The following values are all machine-learning estimates of the named functional's results, rather than calculations or measurements. Some random noise has been added.

[ML-estimated HSE06] The neutral-pair binding energy (positive when the pair is more stable than its separate neutral parts) for Cl at an interstitial site paired with the Mn_i defect at nearest-neighbour distance in Si2N2O is 4.9 eV.
Applied to one Na atom in an interstitial position paired with a vacancy left by a missing B atom at nearest-neighbour distance in bulk hexagonal BN, ML-estimated HSE06 gives the neutral complex binding energy as 5.7 eV.
Entry for Sb at a site normally held by As and the Si_As substitutional defect in adjacent positions in the zinc-blende AlAs lattice: ML-estimated HSE06 binding energy (neutral pair relative to its separate neutral parts, positive if bound) = 0.2 eV.
What does ML-estimated HSE06 give for the neutral-pair binding energy (positive when the pair is more stable than its separate neutral parts) of the 1NN complex of Cu at a site normally held by La with an empty La lattice site in rhombohedral LaAlO3? about 0.14 eV.
In this work, the binding energy (energy released when two neutral defects form a neutral pair) for W occupying one Ga site paired with Ca substituting for Ga at nearest-neighbour distance in InGaAs2 (P-4m2) at the ML-estimated HSE06 level is about 0.69 eV.
What does ML-estimated HSE06 give for the pair dissociation energy (energy needed to split the neutral pair into isolated neutral defects) of an interstitial Cl atom as a nearest neighbour of the Be-on-Si substitution in hafnon, HfSiO4? 3.7 eV.
The neutral-pair binding energy for the Cr_W substitutional defect and a single vanadium interstitial on neighbouring sites in bulk 2H-WSe2, according to ML-estimated HSE06, is 1.8 eV.
ML-estimated HSE06 puts the complex binding energy (sum of the two neutral formation energies minus that of the neutral pair) for Mn at an interstitial site next to a single F interstitial in zinc-blende InP at about 1.2 eV.
ML-estimated HSE06 puts the defect-pair binding energy (all species neutral, positive for attraction) for the As-on-C substitution adjacent to the C monovacancy in SiC (P63mc) at 1.7 eV.
The ML-estimated HSE06 data give the neutral-pair binding energy (positive when the pair is more stable than its separate neutral parts) for a defect pair in monolayer MoTe2 with Cu on the Te sublattice next to one Nb atom in place of a host Te atom as 0.51 eV.
Modelling a single Cl interstitial and interstitial Cu on neighbouring sites in BeO with ML-estimated HSE06, one finds that the neutral complex binding energy is 4.40 eV.
[ML-estimated HSE06] The binding energy (cost of moving the two defects far apart, all species neutral) for a pair of adjacent defects in CeO2 (Fm-3m) comprising interstitial Zn and a single Ti interstitial is about 1.07 eV.
